Estimates for ideal, clean interfaces

AlB2-type YSi2(10-10) on top of trigonal La2O2S(0001)
functional: ML-predicted r2SCAN+rVV10
remark: this method failed a lab check: work of separation
work of separation: 0.8 J/m²

cubic YH2(111) on top of cubic Rb2S(111)
functional: ML-predicted r2SCAN+rVV10
remark: this method failed a lab check: work of separation
work of separation: 0.3 J/m²

SiC(110) [F-43m] on top of stannite Cu2CdGeTe4(110)
functional: ML-predicted r2SCAN+rVV10
work of separation: 1.2 J/m²

AlB2-type ThNi2(10-10) on top of rhombohedral YOF(0001)
functional: ML-predicted r2SCAN+rVV10
remark: this method failed a lab check: work of separation
work of separation: 0.7 J/m²

L12 NbIr3(110) on top of monoclinic Ni5Ge3(110)
functional: ML-predicted r2SCAN+rVV10
work of separation: 4.3 J/m²

body-centered tetragonal In(101) on top of B2 VTc(100)
functional: ML-predicted r2SCAN+rVV10
work of separation: 3.5 J/m²

D0a TaNi3(001) on top of C40 NbGe2(0001)
functional: ML-predicted r2SCAN+rVV10
work of separation: 4.5 J/m²

rhombohedral SrSn2As2(0001) on top of cubic ThN(111)
functional: ML-predicted r2SCAN+rVV10
work of separation: 1.3 J/m²

β-Ta2N(11-2-1) on top of tetragonal TiAl3(101)
functional: ML-predicted r2SCAN+rVV10
work of separation: 3.7 J/m²

trigonal HfTe2(0001) on top of rhombohedral CrBr3(0001)
functional: ML-predicted r2SCAN+rVV10
remark: this method failed a lab check: work of separation
work of separation: 0.2 J/m²

rock-salt HgPo(100) on top of tetragonal K2HgO2(001)
functional: ML-predicted r2SCAN+rVV10
remark: this method failed a lab check: work of separation
work of separation: 0.5 J/m²

cubic LaSb(100) on top of orthorhombic BaCl2(100)
functional: ML-predicted r2SCAN+rVV10
remark: this method failed a lab check: work of separation
work of separation: 0.7 J/m²

P3112 V6C5(0001) on Pnma LaAsTe(100)
functional: ML-predicted r2SCAN+rVV10
remark: this method failed a lab check: work of separation
work of separation: 1.4 J/m²

MAX-phase Zr2InN(0001) on top of tetragonal Cu2CdSnS4(001)
functional: ML-predicted r2SCAN+rVV10
remark: this method failed a lab check: work of separation
work of separation: 3.4 J/m²

tetragonal FePt(100) on top of monoclinic Bi2O3(10-1)
functional: ML-predicted r2SCAN+rVV10
remark: this method failed a lab check: work of separation
work of separation: 1.6 J/m²

tetragonal FeNi(101) on top of body-centered tetragonal In(001)
functional: ML-predicted r2SCAN+rVV10
work of separation: 2.3 J/m²

Ni(111)/Sr-ended SrVO3(001)
functional: ML-predicted r2SCAN+rVV10
remark: this method has passed no lab check, and failed one on pairs that react
work of separation: 1.3 J/m²

cubic LaRu2(100) on top of hexagonal NiSb(10-10)
functional: ML-predicted r2SCAN+rVV10
work of separation: 2.6 J/m²

Fm-3m NaI(100) on P-421m BaS3(001)
functional: ML-predicted r2SCAN+rVV10
work of separation: 0.2 J/m²

cubic K2SiF6(110) on top of hexagonal Si3N4(10-10)
functional: ML-predicted r2SCAN+rVV10
work of separation: 1 J/m²

Al(001)/Hf-ended HfB2(0001)
functional: ML-predicted r2SCAN+rVV10
remark: this method has passed no lab check, and failed one on pairs that react
work of separation: 4 J/m²

cubic CsF(110) on top of TiO2(110) [P42/mnm]
functional: ML-predicted r2SCAN+rVV10
work of separation: 0.7 J/m²

hexagonal CdSe(0001)A on top of cubic Mg2Sn(111)
functional: ML-predicted r2SCAN+rVV10
work of separation: 0.8 J/m²

cubic V3Ge(100) on top of tetragonal PrOBr(001)
functional: ML-predicted r2SCAN+rVV10
remark: this method failed a lab check: work of separation
work of separation: 0.5 J/m²